Machine-learning estimates, not calculations

zinc-blende ZnSe (F-43m), Ge on Zn's site next to Hf on Zn's site / ML-predicted HSE06 (remark: shallow levels aren't counted) / distance of the +2/+1 level below the conduction band: 0.47 eV